# Estimates from a network trained on simulations for real and hypothetical materials

With ML-r²SCAN, we obtain for C7 Se5 Sn2 Ti8 Y9 (space group C2/c, monoclinic) a G of 74 GPa.
With ML-HSE, we obtain for Ti on Al's site in RbAlSiO4 (space group Pna21) (remark: further charges may be stable) a donor level (+1/0) above E_v of 4.3 eV.
Calculations on C8H8OS2 (1 0 0) (space group P-1, triclinic) with ML-RPBE yield a H adsorption energy (RPBE) of 0.6 eV.
Calculations on a (10-11)-oriented surface of lanthanum silver zinc arsenide (LaAgZnAs2) (space group P3m1, trigonal) with ML-r2SCAN+rVV10 yield a VBM depth below vacuum of 4.1 eV.
Calculations on GaSb/In0.875Al0.0625Ga0.0625P on InP(001) with ML-HSE06 + spin-orbit coupling (remark: this method failed a lab check) yield a valence band offset of GaSb with respect to In0.875Al0.0625Ga0.0625P of 1.3 eV.
With ML-r²SCAN, we obtain for intermetallic Ca2Pt3Au4 (space group Fmmm, orthorhombic) a B_0 of 127 GPa.
Calculations on the MoAl5–SiGe (110) interface with ML-r²SCAN yield an interface energy E_int of 1.1 J m⁻².
With ML-r2SCAN+rVV10, we obtain for Cmcm CaAg(010) on Pnma Ca3SiO(100) (remark: this method failed a lab check) an ideal work of separation (W_sep) of 1.0 J m⁻².